Output of a DFT surrogate for possibly hypothetical materials (not first-principles results):

Task: estimate the ML-HSE06 result for LiLu$_{2}$CuSe$_{4}$ (R3m, no. 160).
Answer: estimated band gap 2.0 eV

Q: What does ML-HSEsol give for MgIn$_{4}$S$_{7}$ (P2$_{1}$, no. 4)?
A: The estimated band gap is 2.6 eV.

Task: estimate the ML-HSE06 result for BeB$_{10}$CGa$_{2}$ (Cm, no. 8).
Answer: estimated band gap 1.3 eV

Q: What does ML-G0W0 with spin-orbit coupling give for SrCuScS$_{3}$ (Cmcm, no. 63)?
A: The estimated band gap is 2.0 eV.